Estimates from a network trained on simulations for possibly hypothetical materials.

Within ML-HSE06+SOC, the Si₁₋ₓGeₓ (x = 0.59375)/Si₁₋ₓGeₓ (x = 0.90625) heterojunction, coherently strained to (001)-oriented GaAs (remark: this method failed a lab check) is found to have a barrier height for holes going from Si₀.₄₀₆₂₅Ge₀.₅₉₃₇₅ to Si₀.₀₉₃₇₅Ge₀.₉₀₆₂₅ of -0.21 eV.
Within ML-r²SCAN, NbPd9Bi2 (space group P4/mmm) is found to have a plasma frequency ωp of 3.03 eV.
Within ML-r²SCAN, Sc3In on AlGaN2(0001) is found to have a γ_int of -2.17 J/m^2.
Within ML-r²SCAN, amorphous magnesium lanthanum oxynitride (La/(Mg+La) = 0.33, N/(N+O) = 0.4) (remark: a learned potential made the glass) is found to have an estimated band gap including tail states of 2.12 eV.
amorphous Sb30As10S60 was studied in ML-r²SCAN+D3 (remark: a learned potential made the glass), where its estimated bandgap without tail states equals 1.84 eV.
The (11-3) surface of BaNi2Ge (space group P1) was studied in ML-r²SCAN, where its specific surface energy equals 0.93 J/m^2.
Within ML-r²SCAN with HSE06's shift, a-Ge–Sb–Te (10 at.% Ge, 40 at.% Sb and 50 at.% Te) (remark: a learned potential made the glass; this method failed a lab check) is found to have an estimated Tauc band gap of 0.52 eV.
Re(0001)/Ta₃N₅(110) (pseudobrookite type) was studied in ML-r²SCAN+rVV10 with HSE06 band edges, where its φBn equals 0.42 eV.
Pd(001) on LaB6(111) (calcium hexaboride structure) was studied in ML-r²SCAN+rVV10 (remark: this method failed a lab check), where its work of separation W_sep equals 3.21 J/m^2.
Within ML-HSE06+SOC, In0.1875Ga0.8125As0.5P0.5/GaAs on Ge(110) (remark: this method failed a lab check) is found to have a barrier height for electrons going from In₀.₁₈₇₅Ga₀.₈₁₂₅As₀.₅P₀.₅ to GaAs of -0.06 eV.
Ca and Si on each other's sites in Ca2GeSi (space group P21/m) (charge: 0) was studied in ML-r²SCAN, where its antisite pair formation energy (nearby sites) equals 4.15 eV.
Within ML-r²SCAN+U, V₂OF₇ (space group P3̄1m, no. 162) (at 300 K) is found to have a lattice thermal conductivity without isotope scattering of 2.08 W/(m K).